Rough figures, taken from calculations and perturbed at random.

In this work, the CBO (Si₀.₇₅Ge₀.₂₅ − Si) for the interface of Si0.75Ge0.25 on Si(110) (remark: the alloy is an ordered stand-in) at the approximate DFT-HSE06 level is about -0.12 eV.
Evaluating the CBO (AlN − GaN) for the interface of AlN grown on (0001) GaN with approximate DFT-r2SCAN gives about 1.6 eV.
We report the approximate DFT-HSE06 CBO (Si − Si₀.₇₅Ge₀.₂₅) for the interface of Si on Si0.75Ge0.25(001) (remark: the alloy is an ordered stand-in) as -0.09 eV.
Within the approximate DFT-HSE06 approximation, the CBO (Si₀.₅Ge₀.₅ − Si) for the Si₀.₅Ge₀.₅/Si(111) heterointerface (remark: the alloy is an ordered stand-in) takes the value about -0.02 eV.
The approximate DFT-r2SCAN result for the CBO (Al₀.₂₅Ga₀.₇₅As − GaAs) of the interface of Al₀.₂₅Ga₀.₇₅As grown on (001) GaAs is 0.19 eV.
Within the approximate DFT-HSE06 approximation, the CBO (Al₀.₂₅Ga₀.₇₅As − GaAs) for the interface of Al₀.₂₅Ga₀.₇₅As grown on (001) GaAs takes the value about 0.20 eV.
